Surrogate-model predictions for known or invented materials (not simulated directly)

Q: What does ML-r2SCAN meta-GGA give for MgZr(AsO$_{4}$)$_{2}$ (C2/m, no. 12)?
A: The hole mass is 2.68 m_e.

Task: estimate the ML-r²SCAN+rVV10 result for K2PbUSe4 (P2/m).
Answer: hole mass 1.74 m_e

Q: What does ML-r²SCAN+rVV10 give for Fr3PaS4 (Cmmm)?
A: The hole mass is 1.15 m_e.

Q: What does ML-r2SCAN meta-GGA give for ordered Ca$_{0.5}$Ba$_{0.5}$O (R-3m, no. 166)?
A: The hole mass is 1.53 m_e.